A fitted model's guesses for known or invented materials (not calculations)

According to ML-HSE06 + SOC, Zn0.375Mg0.625Se0.625Te0.375/InAs0.1875P0.8125 on GaAs(001) (remark: this method failed a lab check) has an E_c(second layer) - E_c(first layer) of -0.65 eV. At the ML model of the study of a defect (r2SCAN, against HSE06's band edges) level, an arsenic dopant on a selenium site in Al5CuSe8 (F-43m, no. 216) (remark: further charges may be stable) shows a defect formation enthalpy at mid-gap E_F under the growth conditions most favourable to the defect of 0.67 eV. According to ML-r2SCAN+U, Mn9Nd7O28 (Pm, no. 6) has an E_f of -2.71 eV per atom. According to ML-DFT-HSE06, a copper dopant on a tantalum site in TaCsB2O6 (Pmn21, no. 31) (remark: further charges may be stable) has a (0/-) acceptor level above the valence band of 1.26 eV. According to ML-r2SCAN+rVV10, Ga2ZnSrS5 (Pca21, no. 29) (evaluated at temperature T = 300 K) has a monoisotopic lattice thermal conductivity of 1.57 W/(m·K). At the ML model of a learned potential level, amorphous Sb78Mg22 oxide shows a dens. of 4.28 g/cm3. At the ML-DFT-r2SCAN level, Ba2Sc2Se5 (Pnna) (remark: without LO-TO splitting) shows a highest-frequency Γ mode without LO–TO splitting of 302 cm⁻¹. According to an ML model of the study of adsorption in HSE06 (starting from r2SCAN's structures), the (0001) surface of MnSi4 (P-3m1) has a H adsorption energy (HSE06) of -0.39 eV. According to ML-r2SCAN+rVV10, cubic KBr (100) on a monoclinic InTaO4 (110) substrate (remark: this method failed a lab check) has a work of separation of 0.45 J/m2. At the ML-DFT-HSE06 level, HgP2 (Pna21, no. 33) shows a high-frequency dielectric constant ε_∞ of 10.6. According to ML-DFT-r2SCAN, LuNaO2 (P41212, no. 92) (remark: without LO-TO splitting) has a highest-frequency Γ mode without LO–TO splitting of 594 cm⁻¹. At the ML-DFT-r2SCAN level, amorphous SiO2/HfO2 with an oxide layer of 50% La and 50% Pa (remark: a learned potential made the glass; this method failed a lab check; the HfO2 is largely crystalline) shows a ΔVt of -0.347 V. According to ML-r2SCAN+rVV10, Ba5Sr2Sn3Sb5Pd5 (P4/mmm) has a free-carrier plasma frequency of 2.70 eV. At the ML-DFT-r2SCAN level, CoTc on amorphous Al2O3 (remark: a learned potential made the glass; this method failed a lab check) shows an effective work function of the metal on the dielectric of 4.35 eV. At the ML-DFT-HSE06 level, BaRhO(AsO4) (P212121) shows an estimated band-gap energy of 2.74 eV. At the ML-DFT-r2SCAN level, GdSi2 on CdZnTe2(001) shows an interfacial energy σ of -0.47 J/m2. According to ML-r2SCAN+rVV10, the In8Zn3Ca3S2 (001) surface (Cmmm, no. 65) has a surface energy of 0.70 J/m2. At the ML-DFT-HSE06 level, YPdPtSi2 (I-4m2) shows an estimated band-gap energy of 0.00 eV. At the ML-DFT-r2SCAN level, Pb2CaO6 (P321, no. 150) shows a shear elastic modulus of 40.4 GPa. According to ML-DFT-r2SCAN, ZrGe2AlO (I4/mcm, no. 140) has a free-carrier plasma frequency of 4.40 eV. According to an ML model of the study of adsorption in HSE06 (starting from r2SCAN's structures), the MoCuFe (100) surface (Pnma, no. 62) has a H adsorption energy (HSE06) of -0.72 eV. According to ML-r2SCAN with HSE06's shift, glassy Ge22P3S75 (remark: a learned potential made the glass; this method failed a lab check) has an estimated optical band gap (Tauc) of 2.45 eV. According to ML-r2SCAN with HSE06 band edges, Se on As's site in RuAs3 (P-1) (remark: further charges may be stable) has a (0/-) acceptor level above the valence band of 1.17 eV. According to ML-r2SCAN+rVV10, Li7H6FNO4 (C2/c, no. 15) has a hole effective mass m_p* of 14.5 m_0. According to ML-DFT-r2SCAN, Au5Ca6Sb (Immm, no. 71) has a shear elastic modulus of 23.0 GPa. At the ML-HSE06 + SOC level, the GaP/GaAsSb (43.75% Sb) interface on AlSb(001) (remark: this method failed a lab check) shows an E_v(first layer) - E_v(second layer) of -0.28 eV. At the ML-r2SCAN with HSE06 band edges level, Pt2Sn3 on AlAs(110) (remark: this method failed a lab check) shows an n-type barrier height of 1.01 eV. At the ML-DFT-r2SCAN level, Pt2Sc2C (R-3m, no. 166) shows a B_0 of 160 GPa. At the ML-r2SCAN+rVV10 level, Be27TeS26 (F-43m, no. 216) shows a shear elastic modulus of 69 GPa. At the ML-HSE06 + SOC level, the In0.875Al0.125As0.3125P0.6875/InGaAs (50% In) interface on Ge(110) (remark: this method failed a lab check) shows an E_v(first layer) - E_v(second layer) of -0.33 eV. At the ML-r2SCAN+rVV10 level, glassy Si0.91Zr0.09OxNy (N/(N+O) = 0.16) (remark: a learned potential made the glass) shows a Young modulus of 90 GPa. According to ML-r2SCAN with HSE06 band edges, a cobalt-on-thallium antisite in TlCoN3O6 (R3, no. 146) (remark: further charges may be stable) has a (+/0) donor level above the valence band of 1.92 eV.